formula & functional & specific interfacial energy [J/m2] \\
\hline
Cu on ZnTe(001) & ML-DFT-r2SCAN & 1.14 \\
Rh$_{2}$P on ZnO(0001) & ML-DFT-r2SCAN & 1.55 \\
MoNi3 on c-BN(001) & ML-DFT-r2SCAN & 4.19 \\
YH$_{2}$ on InAlAs$_{2}$(110) & ML-DFT-r2SCAN & -0.11 \\
NbS on GaN(0001) & ML-DFT-r2SCAN & 0.95 \\
Y$_{2}$Au on Si(111) & ML-DFT-r2SCAN & -0.21 \\
MoIr3 on InP(001) & ML-DFT-r2SCAN & 0.95 \\
CoSb on Si(110), with Sb segregated at the interface & ML-DFT-r2SCAN & 0.67 \\
La3In on F-terminated diamond(111) & ML-DFT-r2SCAN & -5.80 \\
FeCo$_{2}$Si on SiGe(001) & ML-DFT-r2SCAN & 2.18 \\
PtCoO$_{2}$ on AlGaN$_{2}$(10-10) & ML-DFT-r2SCAN & -0.74 \\
Nb on BP(001) & ML-DFT-r2SCAN & 0.56 \\